Within ML-r2SCAN+rVV10, the cubic Mg₃NF₃ (100)/tetragonal copper cadmium germanium selenide (001) interface is found to have a shortest film–substrate distance of 2.1 Å.